Estimates, from a fitted model

# ML-estimated thermal conductivity [W/m·K]; ML-estimated bulk modulus [GPa]
BaBe3 = 18.9 43.6
CsAgI2 = 0.262 13.6
AgSb0.51Bi0.49Te2 = 1.68 46.6
Tl3VS0.2Se3.8 = 0.273 25.1
Li6Si6IrO17 = 4.15 73
HfZnAg2Se4 = 0.484 45.3
RbBaAsS4 [Pnma] = 0.96 21.0
KCdAs [P63/mmc] = 2.77 30.8
Ba2CdSb2 = 0.82 33.9
In4Ta5P4 = 7.4 130
Be0.18Mn0.82Te = 2.34 35.6
ScCoO = 8.8 173
MgBiSeO = 2.17 66
Ta2HgO6 = 3.02 174
GeGa2HgSe6 = 0.79 39.3
Rb4Zn3Ge3S8 = 1.01 22.6
Y2Zr2O7 = 2.21 167
CuGeP1.1As0.9 = 12.5 85
KScHBV2O9 = 2.40 51
GaGeTe3 = 1.04 35.1
TaNiAs = 4.43 190
Mg0.12Fe1.88GeO4 [Pnma] = 3.20 141
AsS0.92Se0.08 [P21/c] = 1.30 12.5
K4MgP2 = 1.50 18.4